At the ML-r2SCAN+rVV10 with HSE06 band edges level, cubic BeS(111)B on InSe(0001) [P63/mmc] shows a VBO (BeS relative to InSe) of 0.02 eV.
At the ML-r2SCAN+rVV10 with HSE06 band edges level, orthorhombic ScAlO3(001) on rhombohedral CaCO3(10-14) shows a VBO (ScAlO3 relative to CaCO3) of 0.49 eV.
At the ML-r2SCAN+rVV10 with HSE06 band edges level, layered LiNbO2(0001) on monoclinic ScAl3N4(010) [wurtzite (11-20)] shows a VBO (LiNbO2 relative to ScAl3N4) of 3.30 eV.
According to ML-r2SCAN+rVV10 with HSE06 band edges, cubic BaSnO3(110) on tetragonal Cu2HgSiTe4(110), fit 3 has a VBO (BaSnO3 relative to Cu2HgSiTe4) of -2.59 eV.
At the ML-r2SCAN+rVV10 with HSE06 band edges level, cubic ZnAl2O4(110) on cubic ZnS(110) shows a VBO (ZnAl2O4 relative to ZnS) of -1.84 eV.
At the ML-r2SCAN+rVV10 with HSE06 band edges level, enargite Cu3AsS4(010) on orthorhombic BaTiO3(100) shows a VBO (Cu3AsS4 relative to BaTiO3) of 1.50 eV.
At the ML-r2SCAN+rVV10 with HSE06 band edges level, orthorhombic GeS(001) on tetragonal BaTe2(101) shows a VBO (GeS relative to BaTe2) of -0.39 eV.
At the ML-r2SCAN+rVV10 with HSE06 band edges level, P63/mmc GaS(0001) on Fm-3m PbS(111) shows a VBO (GaS relative to PbS) of -1.93 eV.
According to ML-r2SCAN+rVV10 with HSE06 band edges, Pnma BaCu2S2(001) on Fd-3m Si(100) has a VBO (BaCu2S2 relative to Si) of -0.32 eV.
At the ML-r2SCAN+rVV10 with HSE06 band edges level, orthorhombic SnS(100) on orthorhombic Sb2S3(100) shows a VBO (SnS relative to Sb2S3) of 0.99 eV.
At the ML-r2SCAN+rVV10 with HSE06 band edges level, Pnma PbBi2S4(001) on Pnma SrZrO3(010), fit 2 shows a VBO (PbBi2S4 relative to SrZrO3) of 1.69 eV.
According to ML-r2SCAN+rVV10 with HSE06 band edges, P-3m1 HfS2(0001) on R-3c Al2O3(0001), fit 2 has a VBO (HfS2 relative to Al2O3) of 0.24 eV.
According to ML-r2SCAN+rVV10 with HSE06 band edges, hexagonal GaN(11-20) on cubic ZnGa2O4(111), fit 3 has a VBO (GaN relative to ZnGa2O4) of 1.00 eV.
According to ML-r2SCAN+rVV10 with HSE06 band edges, P-4m2 Si3Ge(112) [diamond structure (110)] on P63/mmc MoSe2(0001), fit 2 has a VBO (Si3Ge relative to MoSe2) of 0.24 eV.
At the ML-r2SCAN+rVV10 with HSE06 band edges level, orthorhombic Gd3NbO7(100) on cubic GaAs(110) (remark: 4f levels left out) shows a VBO (Gd3NbO7 relative to GaAs) of -3.19 eV.
According to ML-r2SCAN+rVV10 with HSE06 band edges, P42/m PdS(110) on Ibam Ba2ZnSb2(011), fit 2 has a VBO (PdS relative to Ba2ZnSb2) of -1.01 eV.
At the ML-r2SCAN+rVV10 with HSE06 band edges level, rhombohedral MoS2(0001) on tetragonal Ba2ZnN2(101) shows a VBO (MoS2 relative to Ba2ZnN2) of -0.67 eV.
According to ML-r2SCAN+rVV10 with HSE06 band edges, Cmcm Gd3NbO7(100) on Fm-3m HfO2(110) (remark: 4f levels left out) has a VBO (Gd3NbO7 relative to HfO2) of -0.19 eV.
According to ML-r2SCAN+rVV10 with HSE06 band edges, tetragonal ThOTe(001) on monoclinic Zn3Mo2O9(10-2) has a VBO (ThOTe relative to Zn3Mo2O9) of 1.95 eV.
According to ML-r2SCAN+rVV10 with HSE06 band edges, Pbcn CaNb2O6(100) on I-42m Zr3GeO8(101) has a VBO (CaNb2O6 relative to Zr3GeO8) of -0.29 eV.
At the ML-r2SCAN+rVV10 with HSE06 band edges level, cubic SrZrO3(110) on rhombohedral KPrS2(0001) (remark: 4f levels left out) shows a VBO (SrZrO3 relative to KPrS2) of -3.07 eV.
At the ML-r2SCAN+rVV10 with HSE06 band edges level, Ia-3 Lu2O3(100) on P4/nmm BaHfN2(001) shows a VBO (Lu2O3 relative to BaHfN2) of -2.83 eV.
According to ML-r2SCAN+rVV10 with HSE06 band edges, rhombohedral Bi2Te2Se(0001) on trigonal Se(10-10) has a VBO (Bi2Te2Se relative to Se) of -0.03 eV.
According to ML-r2SCAN+rVV10 with HSE06 band edges, tetragonal ThOTe(001) on trigonal SrMg2Sb2(10-11), fit 2 has a VBO (ThOTe relative to SrMg2Sb2) of -1.03 eV.